Machine-learning estimates, not calculations

film of Nb3B4(001) on YB4(001) by ML-r2SCAN+rVV10 -> W_sep 5 J/m2
film of Nb4AlC3(0001) on Cr2AlC(0001) by ML-r2SCAN+rVV10 -> W_sep 5.2 J/m2
film of Ca2V2O7(100) on BaTe(100) by ML-r2SCAN+rVV10 -> W_sep 1 J/m2
Y(0001)/diamond-structured C(110) interface by ML-r2SCAN+rVV10 (remark: this method failed its lab check) -> W_sep 4.7 J/m2
film of SrRuO3(010) on CuScO2(11-20) by ML-r2SCAN+rVV10 (remark: this method failed a lab check: work of separation) -> W_sep 1.7 J/m2
film of FeRh(110) on K3AuO(110) by ML-r2SCAN+rVV10 (remark: this method failed a lab check: work of separation) -> W_sep 1.7 J/m2
film of MgSiAs2(001) on LiF(100) by ML-r2SCAN+rVV10 -> W_sep 0.2 J/m2
film of Pd4S(001) on LiPb(01-12) by ML-r2SCAN+rVV10 -> W_sep 2.4 J/m2
film of Bi4Te3(10-14) on BaMg2As2(0001) by ML-r2SCAN+rVV10 -> W_sep 0.7 J/m2
film of Fe3Al(100) on MgCu2(110) by ML-r2SCAN+rVV10 -> W_sep 3.3 J/m2
film of Ti6O(0001) on SiO2(101) [P41212] by ML-r2SCAN+rVV10 (remark: this method failed a lab check: work of separation) -> W_sep 3.3 J/m2
Fm-3m Ir2P(111) on Cmcm TiSi2(021) by ML-r2SCAN+rVV10 -> W_sep 3.6 J/m2
film of LiPb(11-20) on InBi(001) by ML-r2SCAN+rVV10 -> W_sep 0.6 J/m2
I4/mmm TiGa3(101) on P63/mmc Ti2GaC(0001) by ML-r2SCAN+rVV10 -> W_sep 3.8 J/m2
Fm-3m Cs2PtCl6(111) on R-3 CrGeTe3(0001) by ML-r2SCAN+rVV10 -> W_sep 0.2 J/m2
film of Hf2S(0001) on SrHg(110) by ML-r2SCAN+rVV10 -> W_sep 2.1 J/m2
film of ZrAl3(001) on Ti2N(111) by ML-r2SCAN+rVV10 -> W_sep 3.6 J/m2
Fm-3m YPo(100) on Fm-3m PaN(100) by ML-r2SCAN+rVV10 -> W_sep 1.1 J/m2
film of Pd(100) on HfB2(11-20) by ML-r2SCAN+rVV10 -> W_sep 4.7 J/m2
film of ScB2(0001) on CaHCl(001) by ML-r2SCAN+rVV10 (remark: this method failed a lab check: work of separation) -> W_sep 0.6 J/m2
Ga(010) on LaInO3(001) (orthorhombic perovskite structure) by ML-r2SCAN+rVV10 (remark: this method failed a lab check: a work of adhesion's change between two substrates) -> W_sep 1.4 J/m2
Pmmm KAuO2(001) on Cmcm CaSO4(001) by ML-r2SCAN+rVV10 -> W_sep 0.3 J/m2
film of cubic La(110) on ThIr5(0001) by ML-r2SCAN+rVV10 -> W_sep 4.6 J/m2
film of La2Hf2O7(110) on ZrSe3(001) by ML-r2SCAN+rVV10 -> W_sep 0.3 J/m2